Compound & Functional & Remark & n-type Schottky barrier height [eV] \\
\hline
ScPt3 on AlN(000-1) & ML-r²SCAN with HSE06 band edges & this method failed a lab check & 2.3 \\
CdS(0001)/AuCu$_3$ interface & ML-r²SCAN with HSE06 band edges & this method failed a lab check & 0.4 \\
AlN(000-1)/Zr$_2$Pd interface & ML-r²SCAN with HSE06 band edges & this method failed a lab check & 1.3 \\
GaSb(001)/PdH interface & ML-r²SCAN with HSE06 band edges & this method failed a lab check & 0.4 \\
TiGe2 on InAlP2(110) & ML-r²SCAN with HSE06 band edges & this method failed a lab check & 1.0 \\
InP(110)/YH$_2$ interface & ML-r²SCAN with HSE06 band edges & this method failed a lab check & 0.1 \\
α-Ga$_2$O$_3$(0001)/ScB$_{12}$ interface & ML-r²SCAN with HSE06 band edges & this method failed a lab check & 0.2 \\
AlGaN$_2$(000-1)/ZrN interface & ML-r²SCAN with HSE06 band edges & this method failed a lab check & 1.7 \\
4H-SiC(000-1)/Au$_2$Pb interface & ML-r²SCAN with HSE06 band edges & this method failed a lab check & 1.4 \\
Si(001)/LaSe interface & ML-r²SCAN with HSE06 band edges & this method failed a lab check & 0.5 \\
Ge(110)/AuAl$_2$ interface & ML-r²SCAN with HSE06 band edges & this method failed a lab check & 0.7 \\
6H-SiC(0001)/Ni$_2$In interface & ML-r²SCAN with HSE06 band edges & this method failed a lab check & 1.1 \\